Surrogate-model predictions

With ML-HSE06 hybrid DFT, we obtain for Zr on Si's site next to interstitial H in β-Si3N4 (P63/m) a pair binding energy for (Zr_Si–H_i)′′ from Zr_Si′ + H_i′ (energy released on pairing) of 0.25 eV.
With ML-HSE06 hybrid DFT, we obtain for a nearest-neighbor B_Ga–Li_Ga pair in β-gallium oxide (C2/m) a pair binding energy for Fermi energy at the conduction band edge (energy released on pairing) of 0.26 eV.
With ML-HSE06 hybrid DFT, we obtain for C on Ga's site next to Re on Ga's site in wurtzite GaN (P63mc) a pair binding energy for (C_Ga–Re_Ga)••• from C_Ga• + Re_Ga•• (energy released on pairing) of 0.07 eV.
Calculations on Ag on In's site next to Se on P's site in zinc-blende InP (F-43m) with ML-HSE06 hybrid DFT yield a pair binding energy for Fermi energy at the valence band edge (energy released on pairing) of 0.37 eV.
With ML-estimated HSE06 hybrid DFT, we obtain for a nearest-neighbor Re_Mo–Re_Mo pair in 2H-molybdenum disulfide a pair binding energy for (Re_Mo–Re_Mo)× from Re_Mo× + Re_Mo× (energy released on pairing) of 0.26 eV.
Calculations on a nearest-neighbor Cl_i–Cr_i pair in sphalerite zinc selenide with ML-estimated HSE06 hybrid DFT yield a pair binding energy for (Cl_i–Cr_i)× from Cl_i′ + Cr_i• (energy released on pairing) of 0.79 eV.
With ML-HSE06 hybrid DFT, we obtain for a nearest-neighbor Br_O–Cu_i pair in α-alumina a pair binding energy for Fermi energy at mid-gap (energy released on pairing) of 0 eV.
Calculations on a nearest-neighbor Cu_i–Fe_i pair in monoclinic hafnium oxide (P21/c) with surrogate HSE06 hybrid DFT yield a pair binding energy for (Cu_i–Fe_i)′ from Cu_i′ + Fe_i× (energy released on pairing) of 0.64 eV.
With ML-predicted HSE06 hybrid DFT, we obtain for a nearest-neighbor Sn_Ca–W_Ca pair in fluorite calcium fluoride a pair binding energy for (Sn_Ca–W_Ca)′ from Sn_Ca× + W_Ca′ (energy released on pairing) of 1.14 eV.
With estimated HSE06 hybrid DFT, we obtain for interstitial Co next to interstitial H in 4H-SiC (P63mc) a pair binding energy for Fermi energy at mid-gap (energy released on pairing) of 0.84 eV.
Calculations on C on O's site next to Ge on Si's site in Si2N2O (Cmc21) with ML-estimated HSE06 hybrid DFT yield a pair binding energy for neutral defects (energy released on pairing) of 0.37 eV.
With estimated HSE06 hybrid DFT, we obtain for Na on Be's site next to interstitial C in wurtzite BeO (P63mc) a pair binding energy for Fermi energy at the valence band edge (energy released on pairing) of 2 eV.